Approximate values from a learned model.

1L-PtSe₂ on a PdBi₂ electrode / ML-r2SCAN+rVV10 / unrelaxed W_sep: 0.43 J m⁻²
monolayer HfSe2 on Tl(10-10) / ML-r2SCAN+rVV10 / unrelaxed W_sep: 0.48 J m⁻²
1L-PdS₂ on an As(011̄2) electrode / ML-r2SCAN+rVV10 / unrelaxed W_sep: 0.34 J m⁻²
monolayer PbI2 on TiS2 / ML-r2SCAN+rVV10 / unrelaxed W_sep: 0.20 J m⁻²
1L-h-BN on a Sb(011̄2) electrode / ML-r2SCAN+rVV10 / unrelaxed W_sep: 0.29 J m⁻²
1L-WSe₂ on a Ti(112̄0) electrode / ML-r2SCAN+rVV10 / unrelaxed W_sep: 1.73 J m⁻²
1L-PdS₂ on a Cu(100) electrode / ML-r2SCAN+rVV10 / unrelaxed W_sep: 1.33 J m⁻²
1L-InSe on a TiC(100) electrode / ML-r2SCAN+rVV10 / unrelaxed W_sep: 0.36 J m⁻²
1L-BiOI on a Ga(010) electrode / ML-r2SCAN+rVV10 / unrelaxed W_sep: 0.26 J m⁻²
1L-GeS on a ZrN(100) electrode / ML-r2SCAN+rVV10 / unrelaxed W_sep: 1.36 J m⁻²
1L-MoS₂ on a TaS₂ electrode / ML-r2SCAN+rVV10 / unrelaxed W_sep: 0.32 J m⁻²
1L-HfS₂ on a MoSi₂(110) electrode / ML-r2SCAN+rVV10 / unrelaxed W_sep: 0.76 J m⁻²
1L-PtS₂ on a PdTe₂ electrode / ML-r2SCAN+rVV10 / unrelaxed W_sep: 0.27 J m⁻²
1L-h-BN on a TiTe₂ electrode / ML-r2SCAN+rVV10 / unrelaxed W_sep: 0.25 J m⁻²
monolayer HfS2 on VN(100) / ML-r2SCAN+rVV10 / unrelaxed W_sep: 0.75 J m⁻²
1L-ZrS₃ on a PtTe electrode / ML-r2SCAN+rVV10 / unrelaxed W_sep: 0.30 J m⁻²
1L-BiOBr on a Sn(100) electrode / ML-r2SCAN+rVV10 / unrelaxed W_sep: 0.28 J m⁻²
1L-SnO on a Mg(101̄0) electrode / ML-r2SCAN+rVV10 / unrelaxed W_sep: 0.37 J m⁻²
1L-ZrSe₂ on a Hf(101̄0) electrode / ML-r2SCAN+rVV10 / unrelaxed W_sep: 2.39 J m⁻²
1L-GeS on a ZrC(100) electrode / ML-r2SCAN+rVV10 / unrelaxed W_sep: 1.03 J m⁻²
1L-InSe on a Sc(0001) electrode / ML-r2SCAN+rVV10 / unrelaxed W_sep: 5.61 J m⁻²
1L-PdSe₂ on an Au(110) electrode / ML-r2SCAN+rVV10 / unrelaxed W_sep: 1.00 J m⁻²
1L-GaS on a Ca₂N electrode / ML-r2SCAN+rVV10 / unrelaxed W_sep: 1.38 J m⁻²
1L-Bi₂Se₃ on a ZrN(100) electrode / ML-r2SCAN+rVV10 / unrelaxed W_sep: 1.71 J m⁻²